Machine-learning estimates, not calculations

bixbyite In2O3, one C atom in an interstitial position as a nearest neighbour of the Ge_In substitutional defect | ML-estimated HSE06 | binding energy of the pair in charge state +5: -0.83 eV